Machine-learning estimates for possibly hypothetical materials (not first-principles results).

[ML-HSE06+SOC] Al0.125Ga0.875As0.625Sb0.375/In0.4375Al0.5625As0.1875Sb0.8125 heterostructure (substrate: In0.8125Ga0.1875As(001)) (remark: this method failed a lab check): CBO (In0.4375Al0.5625As0.1875Sb0.8125 − Al0.125Ga0.875As0.625Sb0.375) = 0.63 eV
[ML-HSE06+SOC] Si0.5625Ge0.3125Sn0.125/Si0.03125Ge0.875Sn0.09375 heterostructure (substrate: Si0.5Ge0.5(001)) (remark: this method failed a lab check): CBO (Si0.03125Ge0.875Sn0.09375 − Si0.5625Ge0.3125Sn0.125) = 0.18 eV